formula & symmetry & system & theory & ionization energy [eV] \\
\hline
CsI(010) surface & Cmcm, orthorhombic & from the bulk band edges & ML-r2SCAN+rVV10 & 5.42 \\